Surrogate-model predictions

| compound | symmetry | system | functional | remark | (+2/+3) thermodynamic transition level above the valence band edge [eV] |
|---|---|---|---|---|---|
| 3C-SiC | F-43m | Re on Si's site next to interstitial Cr | estimated DFT-HSE06 | shallow levels aren't counted | 0.45 |